Machine-learning estimates, not calculations

P63/mmc Hf(10-10) on Pm-3m LaPb3(100)
functional: ML-r2SCAN+rVV10
work of separation: 2.27 J/m²